Approximate values from a learned model for possibly hypothetical materials.

At the ML model of a dielectric-dependent hybrid + spin-orbit coupling level, the interface of KTaO$_{3}$ with Ba$_{0.5}$Sr$_{0.5}$TiO$_{3}$, (001) orientation, at the in-plane lattice constant of SrTiO$_{3}$ (remark: this method failed a lab check) shows a hole barrier from the first layer into the second of -0.54 eV.

According to an ML model of a dielectric-dependent hybrid + spin-orbit coupling, the interface of β-(Al$_{0.375}$Ga$_{0.625}$)$_{2}$O$_{3}$ with β-Al$_{1.5}$In$_{0.25}$Ga$_{0.25}$O$_{3}$, (010) orientation, at the in-plane lattice constant of β-Al$_{0.5}$Ga$_{1.5}$O$_{3}$ (remark: this method failed a lab check) has a hole barrier from the first layer into the second of 0.21 eV.

At the ML model of a dielectric-dependent hybrid + spin-orbit coupling level, the interface of PbZr$_{0.5}$Ge$_{0.5}$O$_{3}$ with PbZr$_{0.5}$Hf$_{0.5}$O$_{3}$, (001) orientation, at the in-plane lattice constant of KTa$_{0.5}$Nb$_{0.5}$O$_{3}$ (remark: this method failed a lab check) shows a hole barrier from the first layer into the second of -0.01 eV.

At the ML model of a dielectric-dependent hybrid + spin-orbit coupling level, the interface of Ba$_{0.5}$Sr$_{0.5}$TiO$_{3}$ with Ba$_{0.5}$Ca$_{0.5}$Hf$_{0.25}$Sn$_{0.75}$O$_{3}$, (001) orientation, at the in-plane lattice constant of KTaO$_{3}$ (remark: this method failed a lab check) shows a hole barrier from the first layer into the second of 0.99 eV.

According to an ML model of a dielectric-dependent hybrid + spin-orbit coupling, the interface of β-Al$_{0.5}$In$_{0.25}$Ga$_{1.25}$O$_{3}$ with β-(Al$_{0.75}$Ga$_{0.25}$)$_{2}$O$_{3}$, (001) orientation, at the in-plane lattice constant of β-Ga$_{2}$O$_{3}$ (remark: this method failed a lab check) has a hole barrier from the first layer into the second of 0.34 eV.

According to an ML model of a dielectric-dependent hybrid + spin-orbit coupling, LaGaO3/Ca0.5Pb0.5ZrO3 on NdScO3(001) (remark: this method failed a lab check) has a hole barrier from the first layer into the second of -1.07 eV.

At the ML model of a dielectric-dependent hybrid + spin-orbit coupling level, the interface of LaAl$_{0.5}$Ga$_{0.5}$O$_{3}$ with Sr$_{0.5}$Ca$_{0.5}$Zr$_{0.5}$Hf$_{0.5}$O$_{3}$, (001) orientation, at the in-plane lattice constant of LaAl$_{0.75}$Sc$_{0.25}$O$_{3}$ (remark: this method failed a lab check) shows a hole barrier from the first layer into the second of 0.36 eV.

At the ML model of a dielectric-dependent hybrid + spin-orbit coupling level, the interface of β-(Al$_{0.75}$Ga$_{0.25}$)$_{2}$O$_{3}$ with β-Al$_{0.75}$In$_{0.25}$GaO$_{3}$, (010) orientation, at the in-plane lattice constant of β-Ga$_{2}$O$_{3}$ (remark: this method failed a lab check) shows a hole barrier from the first layer into the second of -0.14 eV.

According to an ML model of a dielectric-dependent hybrid + spin-orbit coupling, the interface of K$_{0.5}$Ag$_{0.5}$Ta$_{0.75}$Nb$_{0.25}$O$_{3}$ with Ba$_{0.5}$Sr$_{0.5}$TiO$_{3}$, (001) orientation, at the in-plane lattice constant of Ba$_{0.5}$Pb$_{0.5}$TiO$_{3}$ (remark: this method failed a lab check) has a hole barrier from the first layer into the second of -0.09 eV.

According to an ML model of a dielectric-dependent hybrid + spin-orbit coupling, the NaSbO₃/BiAl₀.₇₅Ga₀.₂₅O₃ heterojunction on a (001) BaTiO₃ substrate (remark: this method failed a lab check) has a hole barrier from the first layer into the second of -1.24 eV.

At the ML model of a dielectric-dependent hybrid + spin-orbit coupling level, Y0.5Bi0.5ScO3/Sr0.5Pb0.5Sn0.25Ti0.75O3 on SrZr0.5Sn0.5O3(001) (remark: this method failed a lab check) shows a hole barrier from the first layer into the second of 0.02 eV.

At the ML model of a dielectric-dependent hybrid + spin-orbit coupling level, the interface of β-Ga$_{2}$O$_{3}$ with β-(Al$_{0.625}$Ga$_{0.375}$)$_{2}$O$_{3}$, (001) orientation, at the in-plane lattice constant of β-Ga$_{2}$O$_{3}$ (remark: this method failed a lab check) shows a hole barrier from the first layer into the second of 0.19 eV.

At the ML model of a dielectric-dependent hybrid + spin-orbit coupling level, the interface of β-AlIn$_{0.25}$Ga$_{0.75}$O$_{3}$ with β-Al$_{1.5}$In$_{0.25}$Ga$_{0.25}$O$_{3}$, (010) orientation, at the in-plane lattice constant of β-Ga$_{2}$O$_{3}$ (remark: this method failed a lab check) shows a hole barrier from the first layer into the second of 0.11 eV.

According to an ML model of a dielectric-dependent hybrid + spin-orbit coupling, the interface of β-Ga$_{2}$O$_{3}$ with β-Al$_{0.25}$In$_{0.5}$Ga$_{1.25}$O$_{3}$, (001) orientation, at the in-plane lattice constant of β-Al$_{1.5}$In$_{0.5}$O$_{3}$ (remark: this method failed a lab check) has a hole barrier from the first layer into the second of -0.20 eV.

At the ML model of a dielectric-dependent hybrid + spin-orbit coupling level, the interface of KTaO$_{3}$ with NaTaO$_{3}$, (001) orientation, at the in-plane lattice constant of NaTaO$_{3}$ (remark: this method failed a lab check) shows a hole barrier from the first layer into the second of 0.15 eV.

At the ML model of a dielectric-dependent hybrid + spin-orbit coupling level, the interface of NaSbO$_{3}$ with PbTi$_{0.25}$Ge$_{0.75}$O$_{3}$, (001) orientation, at the in-plane lattice constant of Sr$_{0.5}$Pb$_{0.5}$TiO$_{3}$ (remark: this method failed a lab check) shows a hole barrier from the first layer into the second of -1.70 eV.

At the ML model of a dielectric-dependent hybrid + spin-orbit coupling level, the interface of K$_{0.5}$Na$_{0.5}$SbO$_{3}$ with La$_{0.5}$Bi$_{0.5}$LuO$_{3}$, (001) orientation, at the in-plane lattice constant of SrHf$_{0.75}$Sn$_{0.25}$O$_{3}$ (remark: this method failed a lab check) shows a hole barrier from the first layer into the second of -1.36 eV.

According to an ML model of a dielectric-dependent hybrid + spin-orbit coupling, the interface of K$_{0.5}$Na$_{0.5}$NbO$_{3}$ with KTa$_{0.5}$Nb$_{0.5}$O$_{3}$, (001) orientation, at the in-plane lattice constant of BaSn$_{0.5}$Ge$_{0.5}$O$_{3}$ (remark: this method failed a lab check) has a hole barrier from the first layer into the second of 0.12 eV.

At the ML model of a dielectric-dependent hybrid + spin-orbit coupling level, the interface of NaTaO$_{3}$ with SrZrO$_{3}$, (001) orientation, at the in-plane lattice constant of La$_{0.5}$Bi$_{0.5}$AlO$_{3}$ (remark: this method failed a lab check) shows a hole barrier from the first layer into the second of -0.01 eV.

According to an ML model of a dielectric-dependent hybrid + spin-orbit coupling, SrZr0.5Sn0.5O3/BiLuO3 on KTa0.5Sb0.5O3(001) (remark: this method failed a lab check) has a hole barrier from the first layer into the second of -1.70 eV.

According to an ML model of a dielectric-dependent hybrid + spin-orbit coupling, Ba0.5Ca0.5ZrO3/Ba0.5Sr0.5HfO3 on Sr0.5Ca0.5HfO3(001) (remark: this method failed a lab check) has a hole barrier from the first layer into the second of -0.02 eV.

According to an ML model of a dielectric-dependent hybrid + spin-orbit coupling, the interface of Ba$_{0.5}$Pb$_{0.5}$SnO$_{3}$ with Ca$_{0.5}$Pb$_{0.5}$Zr$_{0.5}$Hf$_{0.5}$O$_{3}$, (001) orientation, at the in-plane lattice constant of PbSnO$_{3}$ (remark: this method failed a lab check) has a hole barrier from the first layer into the second of -1.00 eV.

According to an ML model of a dielectric-dependent hybrid + spin-orbit coupling, the interface of BaHf$_{0.75}$Ge$_{0.25}$O$_{3}$ with BiIn$_{0.25}$Lu$_{0.75}$O$_{3}$, (001) orientation, at the in-plane lattice constant of Sr$_{0.5}$Pb$_{0.5}$SnO$_{3}$ (remark: this method failed a lab check) has a hole barrier from the first layer into the second of -1.33 eV.

At the ML model of a dielectric-dependent hybrid + spin-orbit coupling level, the interface of Sr$_{0.5}$Pb$_{0.5}$Sn$_{0.75}$Ti$_{0.25}$O$_{3}$ with SrHf$_{0.5}$Ge$_{0.5}$O$_{3}$, (001) orientation, at the in-plane lattice constant of K$_{0.5}$Ag$_{0.5}$Ta$_{0.25}$Nb$_{0.75}$O$_{3}$ (remark: this method failed a lab check) shows a hole barrier from the first layer into the second of 1.04 eV.